Machine-learning estimates, not calculations

[ML-predicted HSE06] ordered Hf0.5Zr0.5O2 in Pc, Zr vacancy adjacent to a S substitutional on O, an ordered alloy: binding energy (positive means attraction) for (S_O-V_Zr)^× from S_O^•• + V_Zr′′ = 5.37 eV
[ML-HSE06] GaN, Cr at an interstitial site adjacent to an Y substitutional on Ga: binding energy (positive means attraction) for (Y_Ga-Cr_i)^× from Y_Ga^× + Cr_i^× = 0.32 eV
[ML-HSE06] rhombohedral perovskite LaAlO3, Mn substitutional on Al adjacent to an Ag substitutional on La: binding energy (positive means attraction) for (Ag_La-Mn_Al)′′′ from Ag_La′′ + Mn_Al′ = -0.06 eV
[estimated HSE06] GaAs, N at an interstitial site adjacent to a La substitutional on Ga: binding energy (positive means attraction) for E_F at the VBM = 0.38 eV
[ML-HSE06] 2H-MoS2, S vacancy adjacent to a Ga substitutional on Mo: binding energy (positive means attraction) for (Ga_Mo-V_S)′ from Ga_Mo′ + V_S^× = 0.85 eV
[ML-HSE06] ceria (CeO2), Cu at an interstitial site adjacent to a Sn substitutional on Ce: binding energy (positive means attraction) for (Sn_Ce-Cu_i)^••• from Sn_Ce^• + Cu_i^•• = 0.52 eV
[ML-predicted HSE06] ZnO, F at an interstitial site adjacent to Cr at an interstitial site: binding energy (positive means attraction) for (Cr_i-F_i)^× from Cr_i^• + F_i′ = 0.92 eV
[estimated HSE06] 4H-SiC, Sc substitutional on C adjacent to a N substitutional on C: binding energy (positive means attraction) for neutral defects = 2.44 eV
[ML-estimated HSE06] hexagonal BN, Cr at an interstitial site adjacent to a Ti substitutional on B: binding energy (positive means attraction) for (Ti_B-Cr_i)^• from Ti_B^× + Cr_i^• = 1.51 eV
[surrogate HSE06] HfO2 in Pca21, vacancy of O next to interstitial Cu: binding energy (positive means attraction) for (V_O-Cu_i)^•••• from V_O^•• + Cu_i^•• = -0.32 eV
[estimated HSE06] A-La2O3, O vacancy adjacent to a C substitutional on La: binding energy (positive means attraction) for (C_La-V_O)^••• from C_La^• + V_O^•• = 0.64 eV
[ML-HSE06] cubic BAs in F-43m, Na on B's site next to interstitial Cu: binding energy (positive means attraction) for (Na_B-Cu_i)′ from Na_B′′ + Cu_i^• = 1.57 eV
[ML-HSE06] bixbyite In2O3 in Ia-3, F at an interstitial site adjacent to a P substitutional on In: binding energy (positive means attraction) for neutral defects = 2.62 eV
[ML-estimated HSE06] Si, K at an interstitial site adjacent to a single vacancy: binding energy (positive means attraction) for neutral defects = 1.65 eV
[estimated HSE06] InGaZnO4 in P2/m, Ag on In's site next to Al on Ga's site, an ordered alloy: binding energy (positive means attraction) for (Ag_In-Al_Ga)′ from Ag_In′ + Al_Ga^× = 0.09 eV
[ML-HSE06] CuAu-type In0.5Ga0.5As, C substitutional on In adjacent to an Al substitutional on Ga, an ordered alloy: binding energy (positive means attraction) for neutral defects = 0.1 eV
[ML-estimated HSE06] sinoite (Si2N2O), Mg substitutional on Si adjacent to a C substitutional on N: binding energy (positive means attraction) for (C_N-Mg_Si)^× from C_N^× + Mg_Si^× = 0.94 eV
[estimated HSE06] α-Al2O3, O self-interstitial adjacent to a Be substitutional on Al: binding energy (positive means attraction) for (Be_Al-O_i)′′′ from Be_Al′ + O_i′′ = -0.44 eV
[estimated HSE06] alpha-SnO in P4/nmm, Nb on Sn's site next to Ta on Sn's site: binding energy (positive means attraction) for neutral defects = -0.21 eV
[surrogate HSE06] monoclinic ZrO2 in P21/c, Si substitutional on Zr adjacent to a B substitutional on Zr: binding energy (positive means attraction) for E_F at midgap = 0.83 eV
[surrogate HSE06] anatase TiO2 in I41/amd, Y substitutional on Ti adjacent to a La substitutional on Ti: binding energy (positive means attraction) for neutral defects = 0.3 eV
[surrogate HSE06] AlN, Zn substitutional on Al adjacent to an As substitutional on N: binding energy (positive means attraction) for (As_N-Zn_Al)^× from As_N^• + Zn_Al′ = 1.29 eV
[ML-HSE06] quartz (SiO2) in P3221, O vacancy adjacent to a K substitutional on Si: binding energy (positive means attraction) for (K_Si-V_O)′′ from K_Si′′ + V_O^× = 3.6 eV
[ML-estimated HSE06] zinc-blende Si0.5Ge0.5 in F-43m, F at an interstitial site adjacent to a Nb substitutional on Si, an ordered alloy: binding energy (positive means attraction) for (Nb_Si-F_i)′ from Nb_Si^× + F_i′ = 0.43 eV